Surrogate-model predictions

At the ML-estimated r2SCAN+rVV10 level, CaGa$_2$As$_2$(10-14) on a BaSb$_2$O$_6$(11-20) substrate shows a work of separation of 1.1 J/m2.
According to ML-estimated r2SCAN+rVV10, I4/mmm TiGa3(112) on Fm-3m ZrO2(110) (remark: this method failed a lab check: work of separation) has a work of separation of 1.56 J/m2.
According to ML-estimated r2SCAN+rVV10, Zr(10-11) on a Ti$_5$Si$_4$(100) substrate has a work of separation of 4.16 J/m2.
At the ML-estimated r2SCAN+rVV10 level, LiI(110) on a NaHF$_2$(01-12) substrate shows a work of separation of 0.36 J/m2.
At the ML-estimated r2SCAN+rVV10 level, Pb(111)/C(001) (diamond structure) (remark: this method failed its lab check) shows a work of separation of 1.35 J/m2.
According to ML-estimated r2SCAN+rVV10, CaBr$_2$(110) on a HoNiSb(110) substrate has a work of separation of 0.62 J/m2.
According to ML-estimated r2SCAN+rVV10, Ag$_2$BaS$_2$(0001) on a BaTe$_2$(100) substrate has a work of separation of 0.62 J/m2.
At the ML-estimated r2SCAN+rVV10 level, MoP(0001) on a NiSi$_2$(110) substrate shows a work of separation of 4.35 J/m2.
According to ML-estimated r2SCAN+rVV10, HfB$_{12}$(110) on a LiPb(10-11) substrate has a work of separation of 2.43 J/m2.
According to ML-estimated r2SCAN+rVV10, NbRu(101) on a TiO(20-1) substrate has a work of separation of 3.31 J/m2.
At the ML-estimated r2SCAN+rVV10 level, PtSi(101) on a FePt(100) substrate shows a work of separation of 3.89 J/m2.
At the ML-estimated r2SCAN+rVV10 level, Al(111) on a HgCdO$_2$(11-1) substrate (remark: this method failed a lab check: work of separation) shows a work of separation of 2.6 J/m2.
According to ML-estimated r2SCAN+rVV10, SrAg$_5$(11-21) on a TiH$_2$(101) substrate has a work of separation of 1.44 J/m2.
According to ML-estimated r2SCAN+rVV10, R-3m Bi(0001) on Pm-3m NbRh3(100) has a work of separation of 2.43 J/m2.
According to ML-estimated r2SCAN+rVV10, Li(110) on a zinc-blende BN(100) substrate (remark: this method failed a lab check: work of separation) has a work of separation of 2.58 J/m2.
At the ML-estimated r2SCAN+rVV10 level, LuRh$_2$(100) on a MgAg(100) substrate shows a work of separation of 2.88 J/m2.
At the ML-estimated r2SCAN+rVV10 level, Cu(111) on a TaTe$_2$(20-1) substrate shows a work of separation of 1.21 J/m2.
According to ML-estimated r2SCAN+rVV10, NbRh$_3$(100) on a GaSe(0001) [P6$_3$/mmc] substrate (remark: this method failed a lab check: work of separation) has a work of separation of 1.33 J/m2.
According to ML-estimated r2SCAN+rVV10, Pm-3m CuAu3(111) on Fm-3m Rh(110) has a work of separation of 3.37 J/m2.
At the ML-estimated r2SCAN+rVV10 level, Zn(0001) on an Au(110) substrate shows a work of separation of 2.19 J/m2.
According to ML-estimated r2SCAN+rVV10, Ca$_3$PN(100) on a Mg$_2$Si(110) substrate has a work of separation of 1.22 J/m2.
At the ML-estimated r2SCAN+rVV10 level, NbAs$_2$(001) on a SrZrN$_2$(10-14) substrate (remark: this method failed a lab check: work of separation) shows a work of separation of 1.57 J/m2.
At the ML-estimated r2SCAN+rVV10 level, P42/mnm MoO2(101) on P-3m1 Ba5Ta4O15(0001) (remark: this method failed a lab check: work of separation) shows a work of separation of 0.66 J/m2.
At the ML-estimated r2SCAN+rVV10 level, LaCd(110) on a MgAu(110) substrate shows a work of separation of 1.78 J/m2.